## Ce2Rh3Si5 [Ibam], Rh/Si site exchange, charge: 0
ML-DFT-r2SCAN results
formation energy of a pair of neighbouring anti-site defects: 1.19 eV

## ordered Ba0.75Ca0.25Al2O4 [P21/c]
ML-DFT-r2SCAN results
shear modulus G: 46.9 GPa

## Ag2Sc4Se7 [P-3m1]
ML-r2SCAN+rVV10 results
formation energy per atom: -1.51 eV/atom

## Na2BiSbSe4 [Cm]
ML-DFT-r2SCAN results
hole effective mass mh*: 0.65 m_0

## R-3m RbHoO2(0001) on I4/mcm SrS2(100)
ML-r2SCAN+rVV10 with HSE06 band edges results
remark: 4f levels left out
VBM of RbHoO2 relative to SrS2: 1.10 eV

## amorphous Si-Al-Y-O-N (cation ratio Si:Al:Y = 65:30:5, N/(N+O) = 0.67)
ML-r2SCAN+rVV10 results
remark: a learned potential made the glass
Young's modulus: 196 GPa

## Ni(100)/1L PtS2 contact
ML-r2SCAN+rVV10 with HSE06 band edges results
remark: this method failed a lab check
electron Schottky barrier: 1.25 eV

## amorphous ZrBiWOx (Zr:Bi:W = 69:18:13)
ML-DFT-r2SCAN results
remark: a learned potential made the glass
static dielectric constant: 22.6